Values estimated by a neural network for real and hypothetical materials:

According to ML-r²SCAN+rVV10, the (10-14) surface of Zn2V2I (P63/mmc) has a direction-averaged surface stress (tensile positive) of 0.32 N/m.
At the ML-r²SCAN+rVV10 level, the (001) surface of SnGe3Se4 (C222) shows a direction-averaged surface stress (tensile positive) of 0.12 N/m.
At the ML-r²SCAN level, the (1 1 0) surface plane of CrRuB3 (Cmcm, no. 63) shows a direction-averaged surface stress (tensile positive) of 1.61 N/m.
According to ML-r²SCAN+rVV10, the (0001) surface of Rb2K2ZnSb2 (R-3m) has a direction-averaged surface stress (tensile positive) of 0.13 N/m.
At the ML-r²SCAN level, the (1 1 0) surface plane of Hf3TeCS (P4/mbm, no. 127) shows a direction-averaged surface stress (tensile positive) of 1.71 N/m.
According to ML-r²SCAN, the (1 1 2) surface plane of WMg2B4 (Immm, no. 71) has a direction-averaged surface stress (tensile positive) of 2.31 N/m.
According to ML-r²SCAN, the (0 0 1) surface plane of RhPbS (P21/c, no. 14) has a direction-averaged surface stress (tensile positive) of 0.30 N/m.
At the ML-r²SCAN level, the (1 0 0) surface plane of Pd5InP (P4/mmm, no. 123) shows a direction-averaged surface stress (tensile positive) of 1.20 N/m.
At the ML-r²SCAN level, the (2 1 1) surface plane of GeSe (Pm-3m, no. 221) shows a direction-averaged surface stress (tensile positive) of 0.25 N/m.
According to ML-r²SCAN, the (10-11) surface of Zr2CN (R-3m) has a direction-averaged surface stress (tensile positive) of -0.21 N/m.
According to ML-r²SCAN, the (1 0 0) surface plane of Sb2Co3Al9 (Cmcm, no. 63) has a direction-averaged surface stress (tensile positive) of 1.31 N/m.
According to ML-r²SCAN, the (0 0 1) surface plane of Pd3Cu4Si4 (Immm, no. 71) has a direction-averaged surface stress (tensile positive) of 1.00 N/m.
According to ML-r²SCAN+rVV10, the (1 0 1) surface plane of Rb2MoS4 (Pnma, no. 62) has a direction-averaged surface stress (tensile positive) of 0.05 N/m.
At the ML-r²SCAN level, the (001) surface of BiGeO4 (P-1) shows a direction-averaged surface stress (tensile positive) of 0.25 N/m.
At the ML-r²SCAN level, the (0 0 1) surface plane of W3MnN3 (Cmcm, no. 63) shows a direction-averaged surface stress (tensile positive) of 3.24 N/m.
At the ML-r²SCAN level, the (0 1 0) surface plane of CrMo2Te6 (Pc, no. 7) shows a direction-averaged surface stress (tensile positive) of 0.19 N/m.
At the ML-r²SCAN level, the (110) surface of B6In2N (Fm-3m) shows a direction-averaged surface stress (tensile positive) of 1.13 N/m.
According to ML-r²SCAN, the (10-10) surface plane of Al3Pt (P63/mmc, no. 194) has a direction-averaged surface stress (tensile positive) of 1.55 N/m.
According to ML-r²SCAN, the (110) surface of V4Zn4Cu2SiO18 (P-1) has a direction-averaged surface stress (tensile positive) of 0.95 N/m.
At the ML-r²SCAN level, the (0 0 1) surface plane of anti-ThCr2Si2-type La2BiO2 shows a direction-averaged surface stress (tensile positive) of -0.46 N/m.
According to ML-r²SCAN, the (1 1 -2) surface plane of YWN3 (C2/c, no. 15) has a direction-averaged surface stress (tensile positive) of 1.27 N/m.
According to ML-r²SCAN+rVV10, the (1 1 0) surface plane of MgCdHfS4 (Imma, no. 74) has a direction-averaged surface stress (tensile positive) of 0.16 N/m.
At the ML-r²SCAN level, the (1 0 0) surface plane of Ca2TaN3 (C2/c, no. 15) shows a direction-averaged surface stress (tensile positive) of 0.71 N/m.
At the ML-r²SCAN level, the (0 0 1) surface plane of TbS(SH) (P21/m, no. 11) shows a direction-averaged surface stress (tensile positive) of 0.47 N/m.